Estimates for ideal, clean interfaces

According to ML-estimated r2SCAN+rVV10, a CuAu (101) coating on fluorite-type CdF2 (111) (remark: this method failed a lab check: a work of adhesion's change between two substrates) has a work of separation (WoS) of 0.73 J/m².

At the ML-estimated r2SCAN+rVV10 level, an orthorhombic Ta5B6 (010)/hexagonal Hf (10-11) stack shows a work of interfacial separation of 5.37 J/m².

At the ML-estimated r2SCAN+rVV10 level, an orthorhombic AlO2H (100)/orthorhombic MgB4 (001) stack shows a work of interfacial separation of 0.91 J/m².

At the ML-estimated r2SCAN+rVV10 level, a cubic ZnS (100)/tetragonal Ga2AsP (112) [zincblende (110)] stack shows a work of interfacial separation of 1.02 J/m².

According to ML-estimated r2SCAN+rVV10, a tetragonal Mo5Si3 (101)/rhombohedral Sb (01-15) stack has a work of interfacial separation of 2.33 J/m².

According to ML-estimated r2SCAN+rVV10, a hexagonal Sc5Ge3 (0001)/cubic GaP (111)A stack (remark: this method failed a lab check: work of separation) has a work of interfacial separation of 2.5 J/m².

At the ML-estimated r2SCAN+rVV10 level, a hexagonal Pt2Ge (10-11)/monoclinic Nb2Se (001) stack shows a work of interfacial separation of 1.76 J/m².

At the ML-estimated r2SCAN+rVV10 level, Pm-3m ErMg(100) on Fm-3m Li2S(110) (remark: this method failed a lab check: work of separation) shows a work of interfacial separation of 0.97 J/m².

According to ML-estimated r2SCAN+rVV10, a Re (0001) coating on B-type pentoxide-type Nb2O5 (100) (remark: this method failed a lab check: a work of adhesion's change between two substrates) has a work of separation (WoS) of 1.46 J/m².

At the ML-estimated r2SCAN+rVV10 level, an orthorhombic Ni3B (010)/B2 NdHg (100) stack shows a work of interfacial separation of 3.74 J/m².

According to ML-estimated r2SCAN+rVV10, Ce(001) on NiGe(111) (MnP structure) (remark: this method has passed no lab check, and failed one on pairs that react) has a work of separation (WoS) of 2.95 J/m².

According to ML-estimated r2SCAN+rVV10, an ε-Cu15Si4 (100)/cubic CdTe (100) stack (remark: this method failed a lab check: work of separation) has a work of interfacial separation of 1.05 J/m².

At the ML-estimated r2SCAN+rVV10 level, Fd-3m MgCu2(111) on Im-3m Na(110) shows a work of interfacial separation of 1.39 J/m².

At the ML-estimated r2SCAN+rVV10 level, a Ce (001) coating on CrB-type NbB (010) (remark: this method has passed no lab check, and failed one on pairs that react) shows a work of separation (WoS) of 3.52 J/m².

At the ML-estimated r2SCAN+rVV10 level, a cubic SrMg (110)/cubic Ti2C (100) stack shows a work of interfacial separation of 1.81 J/m².

According to ML-estimated r2SCAN+rVV10, a cubic FeCo (110)/orthorhombic P2O5 (100) stack (remark: this method failed a lab check: work of separation) has a work of interfacial separation of 0.55 J/m².

At the ML-estimated r2SCAN+rVV10 level, a cubic Mo3Ga (110)/cubic NiAl (111) stack shows a work of interfacial separation of 4.52 J/m².

At the ML-estimated r2SCAN+rVV10 level, an orthorhombic NiGe (101)/orthorhombic Cs2Se3 (110) stack (remark: this method failed a lab check: work of separation) shows a work of interfacial separation of 0.91 J/m².

According to ML-estimated r2SCAN+rVV10, a half-Heusler HoNiSb (110)/t-ZrO2 (100) stack has a work of interfacial separation of 1.45 J/m².

At the ML-estimated r2SCAN+rVV10 level, a B2 TlCl (100)/defect chalcopyrite ZnAl2Se4 (001) stack shows a work of interfacial separation of 0.61 J/m².

At the ML-estimated r2SCAN+rVV10 level, a cubic Mg2Ge (110)/cubic LaAlO3 (110) stack shows a work of interfacial separation of 1.42 J/m².

According to ML-estimated r2SCAN+rVV10, a cubic LaRh2 (111)/tetragonal Pt3Ge (211) stack has a work of interfacial separation of 3.57 J/m².

At the ML-estimated r2SCAN+rVV10 level, Pm-3m ZrRu(100) on P21/c Ca3WO6(010) (remark: this method failed a lab check: work of separation) shows a work of interfacial separation of 2.7 J/m².

According to ML-estimated r2SCAN+rVV10, a L12 Ni3Si (110)/SiC (110) [F-43m] stack (remark: this method failed a lab check: work of separation) has a work of interfacial separation of 3.94 J/m².